LiNbO₃ [Pca2₁] by ML-r²SCAN shifted to the HSE06 gap → index of refraction n for 589 nm light 2.21